Calculated results with some random noise added

Within approximate HSE06, the gallium-magnesium pair (Ga<sub>Al</sub>–Mg<sub>Al</sub>) in wurtzite aluminum nitride is found to have a pairing energy (neutral defects, positive = bound) of -0.51 eV.

Within approximate HSE06, the carbon-zirconium pair (C<sub>Al</sub>–Zr<sub>Al</sub>) in α-alumina is found to have a pairing energy (E<sub>F</sub> at the VBM, positive = bound) of 0.22 eV.

The vacancy-hydrogen pair (V<sub>Hf</sub>–H<sub>i</sub>) in ferroelectric orthorhombic hafnium oxide was studied in approximate HSE06 (remark: v_Hf(-4) may not be converged; v_Hf can rearrange into a lower defect), where its pairing energy (E<sub>F</sub> at midgap, positive = bound) equals 2.57 eV.

The tin-sodium pair (Sn<sub>Si</sub>–Na<sub>i</sub>) in diamond cubic silicon [No. 227] was studied in approximate HSE06, where its pairing energy ((Sn<sub>Si</sub>–Na<sub>i</sub>)[+1] formed from Sn<sub>Si</sub>[0] + Na<sub>i</sub>[+1], positive = bound) equals 0.04 eV.

F on O's site next to N on O's site in Si2N2O [Cmc21] was studied in approximate HSE06 (remark: the host may rearrange around F_O(0)), where its pairing energy (neutral defects, positive = bound) equals 3.33 eV.

The magnesium-nitrogen pair (Mg<sub>Ga</sub>–N<sub>O</sub>) in beta-gallium oxide [No. 12] was studied in approximate HSE06, where its pairing energy ((Mg<sub>Ga</sub>–N<sub>O</sub>)[−2] formed from Mg<sub>Ga</sub>[−1] + N<sub>O</sub>[−1], positive = bound) equals -0.87 eV.

Within approximate HSE06, Al on Zr's site next to Ti on Hf's site in HfZrO4 [Pc] (an ordered alloy) is found to have a pairing energy ((Al<sub>Zr</sub>–Ti<sub>Hf</sub>)[−1] formed from Al<sub>Zr</sub>[−1] + Ti<sub>Hf</sub>[0], positive = bound) of -0.27 eV.

Within approximate HSE06, the chlorine-niobium pair (Cl<sub>O</sub>–Nb<sub>Zr</sub>) in m-zirconia is found to have a pairing energy ((Cl<sub>O</sub>–Nb<sub>Zr</sub>)[+2] formed from Cl<sub>O</sub>[+1] + Nb<sub>Zr</sub>[+1], positive = bound) of 0.11 eV.

Within approximate HSE06, Si on C's site next to a vacancy of C in 4H-SiC [P63mc] (remark: Si_C–v_C can rearrange into a lower defect) is found to have a pairing energy ((Si<sub>C</sub>–V<sub>C</sub>)[0] formed from Si<sub>C</sub>[0] + V<sub>C</sub>[0], positive = bound) of 1.51 eV.

Within approximate HSE06, the phosphorus-nitrogen pair (P<sub>N</sub>–N<sub>i</sub>) in hexagonal gallium nitride is found to have a pairing energy ((P<sub>N</sub>–N<sub>i</sub>)[0] formed from P<sub>N</sub>[0] + N<sub>i</sub>[0], positive = bound) of 0.64 eV.

Within approximate HSE06, the germanium-carbon pair (Ge<sub>C</sub>–C<sub>i</sub>) in carbon [No. 227] is found to have a pairing energy (neutral defects, positive = bound) of 1.27 eV.

The silicon-silicon pair (Si<sub>Hf</sub>–Si<sub>Hf</sub>) in zircon-type hafnium silicate was studied in approximate HSE06, where its pairing energy (E<sub>F</sub> at midgap, positive = bound) equals 1.05 eV.

Within approximate HSE06, B on Si's site next to C on Si's site in α-quartz SiO2 [P3221] is found to have a pairing energy ((B<sub>Si</sub>–C<sub>Si</sub>)[0] formed from B<sub>Si</sub>[0] + C<sub>Si</sub>[0], positive = bound) of 0.53 eV.

Within approximate HSE06, the nitrogen-strontium pair (N<sub>O</sub>–Sr<sub>La</sub>) in A-lanthanum oxide (remark: the host may rearrange around N_O–Sr_La(+2); the host may rearrange around N_O(+3); N_O(+3) may not be converged) is found to have a pairing energy ((N<sub>O</sub>–Sr<sub>La</sub>)[+2] formed from N<sub>O</sub>[+3] + Sr<sub>La</sub>[−1], positive = bound) of 0.74 eV.

The oxygen-vacancy pair (O<sub>As</sub>–V<sub>Ga</sub>) in ZB gallium arsenide was studied in approximate HSE06 (remark: v_Ga can rearrange into a lower defect), where its pairing energy (neutral defects, positive = bound) equals 2.58 eV.

Mo on In's site next to Si on In's site in bixbyite In2O3 [Ia-3] was studied in approximate HSE06, where its pairing energy (neutral defects, positive = bound) equals 0.59 eV.

The boron-vacancy pair (B<sub>Mg</sub>–V<sub>O</sub>) in B1 magnesium oxide was studied in approximate HSE06 (remark: B_Mg–v_O can rearrange into a lower defect), where its pairing energy ((B<sub>Mg</sub>–V<sub>O</sub>)[0] formed from B<sub>Mg</sub>[0] + V<sub>O</sub>[0], positive = bound) equals 0.82 eV.

Within approximate HSE06, Cd on Ga's site next to Te on P's site in zinc-blende GaP [F-43m] is found to have a pairing energy (E<sub>F</sub> at the CBM, positive = bound) of 0.47 eV.

The oxygen-phosphorus pair (O<sub>Se</sub>–P<sub>Se</sub>) in 2H-tungsten diselenide [No. 194] was studied in approximate HSE06, where its pairing energy ((O<sub>Se</sub>–P<sub>Se</sub>)[0] formed from O<sub>Se</sub>[0] + P<sub>Se</sub>[0], positive = bound) equals 0.13 eV.

Ca on La's site next to a vacancy of La in rhombohedral LaAlO3 [R-3c] was studied in approximate HSE06 (remark: the host may rearrange around Ca_La–v_La(0)), where its pairing energy ((Ca<sub>La</sub>–V<sub>La</sub>)[0] formed from Ca<sub>La</sub>[0] + V<sub>La</sub>[0], positive = bound) equals 0.95 eV.

Within approximate HSE06, the fluorine-nitrogen pair (F<sub>O</sub>–N<sub>O</sub>) in cubic scandium oxide is found to have a pairing energy ((F<sub>O</sub>–N<sub>O</sub>)[−1] formed from F<sub>O</sub>[0] + N<sub>O</sub>[−1], positive = bound) of -0.22 eV.

The chlorine-hydrogen pair (Cl<sub>O</sub>–H<sub>i</sub>) in cuprite (cuprous oxide) was studied in approximate HSE06, where its pairing energy ((Cl<sub>O</sub>–H<sub>i</sub>)[0] formed from Cl<sub>O</sub>[0] + H<sub>i</sub>[0], positive = bound) equals 2.07 eV.

The magnesium-vacancy pair (Mg<sub>B</sub>–V<sub>B</sub>) in boron nitride [No. 216] was studied in approximate HSE06 (remark: Mg_B–v_B(-4) may not be converged; Mg_B–v_B can rearrange into a lower defect; v_B(-3) may not be converged), where its pairing energy ((Mg<sub>B</sub>–V<sub>B</sub>)[−4] formed from Mg<sub>B</sub>[−1] + V<sub>B</sub>[−3], positive = bound) equals -1.81 eV.